Approximate values from a learned model for possibly hypothetical materials (not calculations).

ML-r2SCAN gives Na2LiCoF6 (P21/c) (at 300 K) a phonon frequency below which 90% of the heat is carried of 222 cm-1.
ML-r2SCAN+rVV10 gives BaAl2ON2 (Pca2_1) (calculated at 300 K) a phonon frequency below which 90% of the heat is carried of 490 cm-1.
ML-r2SCAN+U predicts that HfV3Ni10O18 (P422) (at 300 K) has a phonon frequency below which 90% of the heat is carried of 137 cm-1.
ML-r2SCAN predicts that CuZnAs2O7 (P-1) (calculated at 300 K) has a phonon frequency below which 90% of the heat is carried of 177 cm-1.
ML-r2SCAN+rVV10 gives AcBiS3 (P2_1/m) (calculated at 300 K) a phonon frequency below which 90% of the heat is carried of 121 cm-1.
ML-r2SCAN predicts that Ca3Ge2O7 (I4/mmm) (calculated at 300 K) has a phonon frequency below which 90% of the heat is carried of 368 cm-1.
ML-r2SCAN predicts that HfSi7O8 (Fm-3m) (calculated at 300 K) has a phonon frequency below which 90% of the heat is carried of 194 cm-1.
ML-r2SCAN gives M'-TbTaO4 (calculated at 300 K) a phonon frequency below which 90% of the heat is carried of 271 cm-1.
ML-r2SCAN+rVV10 gives GeSiS4 (I-4) (at 300 K) a phonon frequency below which 90% of the heat is carried of 129 cm-1.
ML-r2SCAN gives Ca2Ta2O7 (Imma) (calculated at 300 K) a phonon frequency below which 90% of the heat is carried of 357 cm-1.
ML-r2SCAN predicts that NaHgPSe4 (I-4) (at 300 K) has a phonon frequency below which 90% of the heat is carried of 80 cm-1.
ML-r2SCAN predicts that Dy2O2(HfN2) (P-3m1) (at 300 K) has a phonon frequency below which 90% of the heat is carried of 198 cm-1.
ML-r2SCAN gives Sr6CaZr(AlO3)6 (R-3) (calculated at 300 K) a phonon frequency below which 90% of the heat is carried of 291 cm-1.
ML-r2SCAN+U+rVV10 predicts that Mn3GeO8 (R-3m) (calculated at 300 K) has a phonon frequency below which 90% of the heat is carried of 247 cm-1.
ML-r2SCAN gives MnInO (I4/mmm) (calculated at 300 K) a phonon frequency below which 90% of the heat is carried of 195 cm-1.
ML-r2SCAN gives Rb14Cd2O9 (P41212) (at 300 K) a phonon frequency below which 90% of the heat is carried of 83 cm-1.
ML-r2SCAN predicts that HfB2O5 (P3_121) (calculated at 300 K) has a phonon frequency below which 90% of the heat is carried of 371 cm-1.
ML-r2SCAN predicts that MgZnSiWO7 (C2/c) (calculated at 300 K) has a phonon frequency below which 90% of the heat is carried of 236 cm-1.
ML-r2SCAN+U predicts that MgMo2O4 (Fd-3m) (calculated at 300 K) has a phonon frequency below which 90% of the heat is carried of 153 cm-1.
ML-r2SCAN+U gives Cs3Li4Ti5GaO15 (Cmcm) (calculated at 300 K) a phonon frequency below which 90% of the heat is carried of 402 cm-1.
ML-r2SCAN gives Au2InCS4 (I-4) (calculated at 300 K) a phonon frequency below which 90% of the heat is carried of 93 cm-1.
ML-r2SCAN+U predicts that Ta2Mn8SiSe6O16 (C2) (calculated at 300 K) has a phonon frequency below which 90% of the heat is carried of 99 cm-1.
ML-r2SCAN gives Be2CdGa2Si6O18 (C222) (at 300 K) a phonon frequency below which 90% of the heat is carried of 243 cm-1.
ML-r2SCAN+rVV10 gives Th3Be9P10 (P3) (calculated at 300 K) a phonon frequency below which 90% of the heat is carried of 172 cm-1.